ML estimates for known or invented materials (not calculations).

orthorhombic Cu2SnTe3(010) on tetragonal Ba2SnO4(001)
functional: ML-r²SCAN+rVV10 with HSE06 band edges
remark: this method failed a lab check
electron barrier: 2.2 eV

cubic LuIr2(111) on orthorhombic InS(010)
functional: ML-r²SCAN+rVV10 with HSE06 band edges
remark: this method failed a lab check
electron barrier: 0.8 eV

cubic Ta(110) on cubic KMgF3(100), coincidence cell 3
functional: ML-r²SCAN+rVV10 with HSE06 band edges
remark: this method failed a lab check
electron barrier: 3.4 eV

cubic Nb3Sn(111) on trigonal GaPO4(0001)
functional: ML-r²SCAN+rVV10 with HSE06 band edges
remark: this method failed a lab check
electron barrier: 1.9 eV

tetragonal Ba2Nb5O9(001) on orthorhombic FeAs2(010)
functional: ML-r²SCAN+rVV10 with HSE06 band edges
remark: this method failed a lab check
electron barrier: 0.4 eV

monoclinic Ta2Te3(20-1) on orthorhombic Si2CN4(100)
functional: ML-r²SCAN+rVV10 with HSE06 band edges
remark: this method failed a lab check
electron barrier: 3.6 eV

Pm-3m FeRh(110) on Ia-3 La2O3(110)
functional: ML-r²SCAN+rVV10 with HSE06 band edges
remark: this method failed a lab check
electron barrier: 1.7 eV

hexagonal WB2(10-12) on monoclinic Sr2B2O5(001)
functional: ML-r²SCAN+rVV10 with HSE06 band edges
remark: this method failed a lab check
electron barrier: 2.3 eV

TaN(10-11) [P-62m] on cubic PbSe(110)
functional: ML-r²SCAN+rVV10 with HSE06 band edges
remark: this method failed a lab check
electron barrier: -0.4 eV

P6/mmm TaB2(0001) on P63mc AlN(10-10), fit 3
functional: ML-r²SCAN+rVV10 with HSE06 band edges
remark: this method failed a lab check
electron barrier: 2.5 eV

I4/mmm In(101) on Pnnm In4Se3(010)
functional: ML-r²SCAN+rVV10 with HSE06 band edges
remark: this method failed a lab check
electron barrier: 0.1 eV

trigonal HfTe2(0001) on orthorhombic YScO3(110)
functional: ML-r²SCAN+rVV10 with HSE06 band edges
remark: this method failed a lab check
electron barrier: 4.8 eV

cubic Mo(110) on trigonal CaSb2O6(10-12)
functional: ML-r²SCAN+rVV10 with HSE06 band edges
remark: this method failed a lab check
electron barrier: 0.3 eV

cubic YAg(110) on cubic BN(100), coincidence cell 2
functional: ML-r²SCAN+rVV10 with HSE06 band edges
remark: this method failed a lab check
electron barrier: 2.8 eV

Pnma Ru4Si3(001) on Fm-3m PbS(100)
functional: ML-r²SCAN+rVV10 with HSE06 band edges
remark: this method failed a lab check
electron barrier: -0.1 eV

Fm-3m Cu(100) on Pnma BaSi2O5(100)
functional: ML-r²SCAN+rVV10 with HSE06 band edges
remark: this method failed a lab check
electron barrier: 3.2 eV

cubic Sc3InN(100) on tetragonal Sr4P2O(101)
functional: ML-r²SCAN+rVV10 with HSE06 band edges
remark: this method failed a lab check
electron barrier: 0.1 eV

tetragonal WSi2(110) on cubic RbGeI3(100)
functional: ML-r²SCAN+rVV10 with HSE06 band edges
remark: this method failed a lab check
electron barrier: 0.6 eV

tetragonal Hf2Si(101) on tetragonal InGaP2(100) [zincblende (110)]
functional: ML-r²SCAN+rVV10 with HSE06 band edges
remark: this method failed a lab check
electron barrier: 0.9 eV

P6/mmm TaB2(0001) on F-43m GaAs(110)
functional: ML-r²SCAN+rVV10 with HSE06 band edges
remark: this method failed a lab check
electron barrier: 0.4 eV

W(111) [Pm-3n] on tetragonal GeO2(100)
functional: ML-r²SCAN+rVV10 with HSE06 band edges
remark: this method failed a lab check
electron barrier: 0.1 eV

orthorhombic HfGe2(010) on tetragonal Ba2ZrS4(001)
functional: ML-r²SCAN+rVV10 with HSE06 band edges
remark: this method failed a lab check
electron barrier: -0.8 eV

Cmcm ScGe(010) on I-42d CuPN2(100)
functional: ML-r²SCAN+rVV10 with HSE06 band edges
remark: this method failed a lab check
electron barrier: 2.1 eV

hexagonal Ta4AlC3(0001) on tetragonal CaGeN2(001)
functional: ML-r²SCAN+rVV10 with HSE06 band edges
remark: this method failed a lab check
electron barrier: 1.9 eV

cubic YZn(100) on cubic YPtSb(110)
functional: ML-r²SCAN+rVV10 with HSE06 band edges
remark: this method failed a lab check
electron barrier: 0.7 eV

tetragonal FePt(101) on orthorhombic SrGd2O4(001)
functional: ML-r²SCAN+rVV10 with HSE06 band edges
remark: this method failed a lab check; 4f levels left out
electron barrier: 2.0 eV

hexagonal YGa2(10-11) on hexagonal LiO(10-10)
functional: ML-r²SCAN+rVV10 with HSE06 band edges
remark: this method failed a lab check
electron barrier: 2.0 eV

rhombohedral Pt2Te3(0001) on orthorhombic GeSe(100)
functional: ML-r²SCAN+rVV10 with HSE06 band edges
remark: this method failed a lab check
electron barrier: 0.9 eV

cubic MgPd(100) on cubic MgS(100), coincidence cell 2
functional: ML-r²SCAN+rVV10 with HSE06 band edges
remark: this method failed a lab check
electron barrier: 1.3 eV

hexagonal WB2(0001) on cubic BN(110)
functional: ML-r²SCAN+rVV10 with HSE06 band edges
remark: this method failed a lab check
electron barrier: 3.2 eV

cubic LaMg3(111) on hexagonal AlN(10-10)
functional: ML-r²SCAN+rVV10 with HSE06 band edges
remark: this method failed a lab check
electron barrier: 2.4 eV

P63/mmc TaS2(0001) on P63mc BeO(0001)A
functional: ML-r²SCAN+rVV10 with HSE06 band edges
remark: this method failed a lab check
electron barrier: 5.6 eV